Properties predicted by machine learning for known or invented materials.

InGa2AlO6 [R3], (01-12) surface / an ML model of the study of adsorption in HSE06+D4 (starting from r2SCAN's structures) / energy change on hydrogen adsorption using the HSE06 hybrid functional with Grimme's D4 dispersion: -0.41 eV
InAs/In0.3125Al0.6875P on AlAs(001) / ML-HSE06 + spin-orbit coupling (remark: this method failed a lab check) / valence-band edge of the first layer above that of the second layer: 1.07 eV
tetragonal zirconia-type ZrO2(101) covered by Bi(0001) / ML-r2SCAN+rVV10 with HSE06 band edges / Φ_Bn: 1.68 eV
Au(111) (Fm-3m) contact to Y4Ti3O12(0001) (R-3) / ML-r2SCAN+rVV10 with HSE06 band edges (remark: this method failed a lab check) / Φ_Bn: 2.03 eV